Values estimated by a neural network (not calculations):

| Formula | Symmetry | Case | Theory | Remark | Result |
|---|---|---|---|---|---|
| GaS$_5$ScSr$_2$ | Cmc2$_1$ | at 300 kelvin | ML-DFT-r2SCAN | - | κ-weighted median phonon speed 2.36 km/s |
| Nd$_2$O$_9$Si$_3$ | P$\bar{1}$ | - | ML-DFT-r2SCAN | 4f moments left out | net spin moment 0.000 μ_B/atom |
| Y3MoO6(BO3) | P63 | - | ML-r2SCAN shifted to the HSE06 gap | - | Δn(λ → ∞) 0.039 |
| C$_{14}$H$_{15}$Cl$_2$NO | P3 | - | ML-r2SCAN + spin-orbit coupling | - | conduction-band spin splitting 0.0 meV |
| BaAgScSe3 | Cmcm | at 300 K | ML-r2SCAN+rVV10 | - | κ$_L$ at 100 nm grain size 1.15 W/(m·K) |
| Be$_2$HgMg$_2$S$_7$Zn$_2$ | Cm | at 300 kelvin | ML-DFT-r2SCAN | - | frequency at 50% cumulative lattice thermal conductivity 43.8 cm⁻¹ |
| Sr4SiN4 | P-1 | - | ML-DFT-r2SCAN | - | electronic band gap at the r2SCAN level without SOC 1.30 eV |
| Rh(111) on ZnO(11−20) (wurtzite structure) | - | - | ML-r2SCAN+rVV10 | - | separation between the metal and substrate slabs 2.07 Å |
| Al$_6$Au$_6$Ba$_4$Cu$_3$InSi$_2$ | C2 | - | ML-DFT-r2SCAN | - | Young's modulus (Y) 81 GPa |
| Sn$_2$V | Cmce | - | ML-DFT-r2SCAN | - | lattice vibrational free energy at 1000 K -439 meV per atom |
| Mg$_2$O$_{14}$P$_2$Te$_2$Zn$_3$ | P2$_1$/c | - | ML-DFT-r2SCAN | - | DOS effective mass m*$_{DOS}$ (holes) 7.8 mₑ |
| Br$_3$Cl$_3$GdNa$_3$ | P4$_3$ | - | ML-r2SCAN+rVV10 | - | hole mass parallel to the c-axis 2.72 mₑ |
| Br$_6$EuLi$_2$Rb | P2$_1$/c | - | ML-r2SCAN shifted to the HSE06 gap | - | constringence 9.2 |
| Co$_2$PtRh | P4mm | - | ML-DFT-r2SCAN | - | light transmittance τ$_v$ of a 10 nm layer 15.4 % |
| NaBa3Te2 | P-3m1 | - | ML-DFT-PBEsol | - | net spin moment 0.001 μ_B/atom |
| MgZnTe4Se8 | P2/c | - | ML-r2SCAN+rVV10 | - | stiffness coefficient c$_{12}$ 22 GPa |